Estimates, from a fitted model

At 300 K, Ag$_{9}$Pt intermetallic (Fm$\bar{3}$m) has an ML-estimated in-plane lattice constant of 8.92 Å.